{"compound": "bilayer V2NiSe4", "method": "ML-r2SCAN+rVV10", "remark": "this method failed a lab check", "work of separation [J/m²]": 0.375}
{"compound": "(041)-oriented orthorhombic YHf3 surface", "space_group": "Cmcm", "method": "ML-r2SCAN meta-GGA", "work function [eV]": 3.44}
{"compound": "monoclinic Li2HgGeTe2S2", "space_group": "C2", "method": "ML-r2SCAN+rVV10", "shear modulus [GPa]": 14.2}
{"compound": "rhombohedral RbNdO2(10-14) on an orthorhombic SrZnO2(100) substrate, coincidence cell 2", "method": "ML-r2SCAN+rVV10", "remark": "this method failed a lab check", "work of separation [J/m²]": 1.03}